| crystal | space group | system | functional | remark | result |
|---|---|---|---|---|---|
| SrIrGaSn | R3m | - | ML-r2SCAN | - | largest local spin moment inside an integration sphere 0.2 μ_B |
| TlSr2CaZn2O7 | P4/mmm | - | ML-r2SCAN | - | ε_1 at 633 nm 2 |
| Ibam SiS2(110) on I-42d AgInS2(101) | - | - | ML-r²SCAN+rVV10 | - | smallest cross-interface atomic separation 2.9 Å |
| RhVTiO₆ (rhodium vanadium titanium oxide) | P4₂nm | - | ML-r²SCAN+U and HSE06 | - | optical polarizability 17 Å³ per formula unit |
| Al-V-Pd-Pt compound Al₂V₆PdPt₃ | I4/mmm | - | ML-r2SCAN | - | elastic modulus c66 92 GPa |
| MnBe16CuS18 | P21 | - | ML-r2SCAN | - | elastic modulus c66 56 GPa |
| Ag₃InS₃ (silver indium sulfide) | P2₁/c | Ag monovacancy, Δμ at the growth limit of lowest defect ΔH_f | ML-r²SCAN+rVV10 with HSE06 band edges | further charges may be stable | defect formation energy ΔH_D,q (q = -1, E_F = E_V) 1.0 eV |
| K4CaCe2MgO8 | P2/m | - | ML-r²SCAN+rVV10 | - | predicted direct gap E_g^dir 2.6 eV |